* cubic Na6OI4 [Pa-3]: ML-r2SCAN+rVV10 shifted to the HSE06 gap efficiency of an ideal solar cell 0.5 μm thick by direct absorption 0 %